Formula	Space group	System	Functional	Specific surface energy [J m-2]
Al15V6Si12B8	R3m	(11-20) surface	ML-r2SCAN meta-GGA	1.71